Surrogate-model predictions

[ML-HSE06] InGaZnO4 (P2/m), Li_Zn substitutional defect and Al on the In sublattice side by side, an ordered alloy: association energy for Al_In(0) + Li_Zn(-1) → Al_In–Li_Zn(-1) = 0.03 eV